Calculated results with some random noise added

| crystal | symmetry | case | functional | remark | (3+/2+) charge transition level below the CBM [eV] |
|---|---|---|---|---|---|
| monoclinic HfO2 | P21/c | interstitial H next to interstitial N | approximate HSE06 | H_i–N_i can rearrange into a lower defect | 4.19 |